Estimates, from a fitted model

# ML-estimated heat of formation [eV/atom]; ML-estimated bulk modulus B [gigapascals]
SmI₃N₄, -0.50 20
In₃LaO₆, -2.4 160
Rb₂PtCl₄, -1.6 13
AlVO4, -2.8 120
RuC2 (P42/mnm), 0.24 300
NdTeBr, -1.9 36
Lu₄Mg, -0.09 48
Ir₀.₆₁₆₄Cr₀.₀₅₃₆Se₂, -0.38 80
BaBe3, 0.13 44
BeTlAg₂Cl₅, -1.1 19
B₇H₇Cl₅Ru, -0.49 12
MnF₄, -2.3 19
TeBr₂ (P2₁/c), -0.32 13
Al₃CuSe₂ (I4₁32), -0.53 70
Ni₂Sb (P4/nmm), -0.23 150
BiCd (P6₃/mmc), 0.01 34